Surrogate-model predictions

- cubic AlAs(110)/cubic OsSi(110) interface: ML-predicted r²SCAN+rVV10 work of separation 2.01 J/m2